Estimated by a model fitted to DFT

| compound | method | remark | result |
|---|---|---|---|
| caesium chloride-type RuSi(110)/Cd(0001) interface | ML-r2SCAN+rVV10 | this method has passed no lab check, and failed one on pairs that react | reversible work per unit area to separate the interface into two free surfaces 1.56 J/m² |
| kesterite Cu2ZnSnS4(100) on top of cubic TlBr(100) | ML-r2SCAN+rVV10 | - | work per unit area to separate the interface into two free surfaces 0.26 J/m² |
| ζ-Fe2N-type Mo2C(110)/Mg(0001) interface | ML-r2SCAN+rVV10 | this method has passed no lab check, and failed one on pairs that react | reversible work per unit area to separate the interface into two free surfaces 2.94 J/m² |
| tetragonal Fe2B(211) on top of orthorhombic BaMgF4(010) | ML-r2SCAN+rVV10 | this method failed a lab check: work of separation | work per unit area to separate the interface into two free surfaces 0.43 J/m² |
| hexagonal Pd2Ge(11-21) on top of orthorhombic Ag3Sn(021) | ML-r2SCAN+rVV10 | - | work per unit area to separate the interface into two free surfaces 2.05 J/m² |
| orthorhombic YGe(010) on top of orthorhombic AuSn4(001) | ML-r2SCAN+rVV10 | - | work per unit area to separate the interface into two free surfaces 1.5 J/m² |
| cubic Ar(111) on top of orthorhombic Ca3VN3(010) | ML-r2SCAN+rVV10 | - | work per unit area to separate the interface into two free surfaces 0.16 J/m² |
| hexagonal WC(10-10) on top of rhombohedral InF3(11-20) | ML-r2SCAN+rVV10 | this method failed a lab check: work of separation | work per unit area to separate the interface into two free surfaces 0.72 J/m² |
| hexagonal Co(0001) on top of cubic GeTe(110) | ML-r2SCAN+rVV10 | this method failed a lab check: work of separation | work per unit area to separate the interface into two free surfaces 1.86 J/m² |
| TaN(11-20) [P-6m2] on top of tetragonal ZrH2(101) | ML-r2SCAN+rVV10 | - | work per unit area to separate the interface into two free surfaces 3.27 J/m² |
| I4/mcm TiSb2(101) on C2/m TaAs2(20-1) | ML-r2SCAN+rVV10 | - | work per unit area to separate the interface into two free surfaces 1.81 J/m² |
| α-Al(100) on top of half-Heusler ZrCoBi(110) | ML-r2SCAN+rVV10 | this method failed a lab check: work of separation | work per unit area to separate the interface into two free surfaces 2.2 J/m² |
| L-Mg2NF(001) on top of cubic BaZrO3(100) | ML-r2SCAN+rVV10 | - | work per unit area to separate the interface into two free surfaces 2.73 J/m² |
| Pm-3m SmRh(110) on F-43m CuI(110) | ML-r2SCAN+rVV10 | this method failed a lab check: work of separation | work per unit area to separate the interface into two free surfaces 1.4 J/m² |
| fluorite-type CdF2(111)/CuAu(101) interface | ML-r2SCAN+rVV10 | this method failed a lab check: a work of adhesion's change between two substrates | reversible work per unit area to separate the interface into two free surfaces 0.73 J/m² |
| hexagonal GaN(10-10) on top of trigonal CaMg2Bi2(10-11) | ML-r2SCAN+rVV10 | - | work per unit area to separate the interface into two free surfaces 0.94 J/m² |
| L12 Ni3Si(110) on top of cubic BaTe(100) | ML-r2SCAN+rVV10 | this method failed a lab check: work of separation | work per unit area to separate the interface into two free surfaces 1.66 J/m² |
| fcc Cu(110) on top of post-perovskite CaPtO3(010) | ML-r2SCAN+rVV10 | this method failed a lab check: work of separation | work per unit area to separate the interface into two free surfaces 3.12 J/m² |
| tetragonal Ba2SnO4(001) on top of rhombohedral Ba2PCl(10-14) | ML-r2SCAN+rVV10 | - | work per unit area to separate the interface into two free surfaces 0.57 J/m² |
| P21/m Ta2Se3(10-1) on P-3m1 SiTe2(10-10) | ML-r2SCAN+rVV10 | - | work per unit area to separate the interface into two free surfaces 0.24 J/m² |
| scheelite-type SrMoO4(001)/Na(110) interface | ML-r2SCAN+rVV10 | this method failed a lab check: a work of adhesion's change between two substrates | reversible work per unit area to separate the interface into two free surfaces 0.51 J/m² |
| P3121 IrGe4(0001) on P63/mmc Be(0001) | ML-r2SCAN+rVV10 | - | work per unit area to separate the interface into two free surfaces 2.54 J/m² |
| ferroelectric orthorhombic HfO2(100) on top of trigonal Li2CeP2(0001) | ML-r2SCAN+rVV10 | - | work per unit area to separate the interface into two free surfaces 0.65 J/m² |
| orthorhombic MoO3(100) on top of cubic BN(110) | ML-r2SCAN+rVV10 | - | work per unit area to separate the interface into two free surfaces 0.91 J/m² |